formula  functional  result
GaAs/In0.0625Al0.9375As on In0.125Al0.875As(001)  ML-HSE06 + spin-orbit coupling  estimated E_g(In₀.₀₆₂₅Al₀.₉₃₇₅As) 1.9 eV
In₀.₃₇₅Ga₀.₆₂₅P₀.₁₂₅Sb₀.₈₇₅–Al₀.₂₅Ga₀.₇₅As₀.₁₈₇₅Sb₀.₈₁₂₅ heterointerface grown on AlAs₀.₉₃₇₅Sb₀.₀₆₂₅(001)  ML-HSE06 + spin-orbit coupling  estimated E_g(Al₀.₂₅Ga₀.₇₅As₀.₁₈₇₅Sb₀.₈₁₂₅) 0.8 eV
Al₀.₆₈₇₅In₀.₃₁₂₅Sb–GaSb heterointerface grown on GaSb(110)  ML-HSE06 + spin-orbit coupling  estimated E_g(GaSb) 0.58 eV
Zn₀.₆₂₅Cd₀.₃₇₅S₀.₃₇₅Te₀.₆₂₅–Mg₀.₃₇₅Hg₀.₆₂₅Se heterointerface grown on GaSb(001)  ML-HSE06 + spin-orbit coupling  estimated E_g(Hg₀.₆₂₅Mg₀.₃₇₅Se) 0.9 eV
In₀.₅₆₂₅Al₀.₀₆₂₅Ga₀.₃₇₅As–Hg₀.₄₃₇₅Zn₀.₁₂₅Mg₀.₄₃₇₅S₀.₇₅Te₀.₂₅ heterointerface grown on InP(001)  ML-HSE06 + spin-orbit coupling  estimated E_g(Hg₀.₄₃₇₅Zn₀.₁₂₅Mg₀.₄₃₇₅S₀.₇₅Te₀.₂₅) 1.5 eV
Al₀.₁₈₇₅In₀.₈₁₂₅As–Cd₀.₃₇₅Mg₀.₆₂₅S₀.₄₃₇₅Se₀.₅₆₂₅ heterointerface grown on InP(001)  ML-HSE06 + spin-orbit coupling  estimated E_g(Cd₀.₃₇₅Mg₀.₆₂₅S₀.₄₃₇₅Se₀.₅₆₂₅) 2.8 eV
GaSb₀.₃₇₅As₀.₆₂₅–Mg₀.₈₇₅Cd₀.₁₂₅S heterointerface grown on Si(001)  ML-HSE06 + spin-orbit coupling  estimated E_g(Cd₀.₁₂₅Mg₀.₈₇₅S) 3.5 eV
Ga₀.₁₈₇₅Al₀.₈₁₂₅Sb–In₀.₆₈₇₅Ga₀.₃₁₂₅As₀.₃₇₅P₀.₆₂₅ heterointerface grown on InP(001)  ML-HSE06 + spin-orbit coupling  estimated E_g(In₀.₆₈₇₅Ga₀.₃₁₂₅As₀.₃₇₅P₀.₆₂₅) 1.0 eV
GaP/ZnSe0.875Te0.125 on Ge(110)  ML-HSE06 + spin-orbit coupling  estimated E_g(ZnSe₀.₈₇₅Te₀.₁₂₅) 2.1 eV
Al₀.₆₈₇₅In₀.₃₁₂₅N–In₀.₁₂₅Al₀.₃₇₅Ga₀.₅N heterointerface grown on ZnO(0001)  ML-HSE06 + spin-orbit coupling  estimated E_g(In₀.₁₂₅Al₀.₃₇₅Ga₀.₅N) 3.3 eV
Sn₀.₁₂₅Ge₀.₈₇₅–Ge₀.₄₆₈₇₅Si₀.₅₃₁₂₅ heterointerface grown on Si₀.₂₅Ge₀.₇₅(001)  ML-HSE06 + spin-orbit coupling  estimated E_g(Si₀.₅₃₁₂₅Ge₀.₄₆₈₇₅) 0.8 eV
Ge₀.₅Si₀.₅–Ge heterointerface grown on Si₀.₈₇₅Ge₀.₁₂₅(001)  ML-HSE06 + spin-orbit coupling  estimated E_g(Ge) 0.51 eV
Ga₀.₁₂₅Al₀.₈₇₅Sb–Ga₀.₆₈₇₅Al₀.₃₁₂₅Sb heterointerface grown on InP(110)  ML-HSE06 + spin-orbit coupling  estimated E_g(Al₀.₃₁₂₅Ga₀.₆₈₇₅Sb) 0.8 eV
In₀.₄₃₇₅Ga₀.₅₆₂₅As₀.₆₂₅P₀.₃₇₅–In₀.₀₆₂₅Al₀.₂₅Ga₀.₆₈₇₅As heterointerface grown on GaP(001)  ML-HSE06 + spin-orbit coupling  estimated E_g(In₀.₀₆₂₅Al₀.₂₅Ga₀.₆₈₇₅As) 1.5 eV
Al₀.₈₁₂₅In₀.₁₈₇₅P–Al₀.₁₈₇₅Ga₀.₈₁₂₅As₀.₆₂₅P₀.₃₇₅ heterointerface grown on GaAs₀.₅₆₂₅P₀.₄₃₇₅(001)  ML-HSE06 + spin-orbit coupling  estimated E_g(Al₀.₁₈₇₅Ga₀.₈₁₂₅As₀.₆₂₅P₀.₃₇₅) 2.0 eV
In0.3125Ga0.6875As/InP on AlAs0.375Sb0.625(001)  ML-HSE06 + spin-orbit coupling  estimated E_g(InP) 1.2 eV
AlAs–Zn₀.₆₂₅Mg₀.₃₇₅Te₀.₅Se₀.₅ heterointerface grown on GaAs(001)  ML-HSE06 + spin-orbit coupling  estimated E_g(Zn₀.₆₂₅Mg₀.₃₇₅Te₀.₅Se₀.₅) 2.0 eV
AlSb₀.₁₂₅As₀.₈₇₅–GaP heterointerface grown on In₀.₃₇₅Al₀.₆₂₅As(001)  ML-HSE06 + spin-orbit coupling  estimated E_g(GaP) 0.9 eV
InAs/Hg0.4375Cd0.0625Mg0.5S0.4375Te0.5625 on InP(110)  ML-HSE06 + spin-orbit coupling  estimated E_g(Hg₀.₄₃₇₅Cd₀.₀₆₂₅Mg₀.₅S₀.₄₃₇₅Te₀.₅₆₂₅) 1.2 eV
In0.75Al0.25P/AlAs0.625Sb0.375 on In0.8125Al0.1875P(001)  ML-HSE06 + spin-orbit coupling  estimated E_g(AlAs₀.₆₂₅Sb₀.₃₇₅) 1.5 eV
InP–In₀.₀₆₂₅Al₀.₀₆₂₅Ga₀.₈₇₅N heterointerface grown on GaN(0001)  ML-HSE06 + spin-orbit coupling  estimated E_g(In₀.₀₆₂₅Al₀.₀₆₂₅Ga₀.₈₇₅N) 2.7 eV
Ge–Ge₀.₀₃₁₂₅Si₀.₉₆₈₇₅ heterointerface grown on Si₀.₅Ge₀.₅(110)  ML-HSE06 + spin-orbit coupling  estimated E_g(Si₀.₉₆₈₇₅Ge₀.₀₃₁₂₅) 1.0 eV
In₀.₁₈₇₅Al₀.₁₂₅Ga₀.₆₈₇₅As–Ge₀.₅₃₁₂₅Si₀.₄₆₈₇₅ heterointerface grown on Si₀.₅Ge₀.₅(001)  ML-HSE06 + spin-orbit coupling  estimated E_g(Si₀.₄₆₈₇₅Ge₀.₅₃₁₂₅) 1.0 eV
Ga₀.₅₆₂₅Al₀.₄₃₇₅As–GaP₀.₁₈₇₅As₀.₈₁₂₅ heterointerface grown on InP(001)  ML-HSE06 + spin-orbit coupling  estimated E_g(GaAs₀.₈₁₂₅P₀.₁₈₇₅) 0.8 eV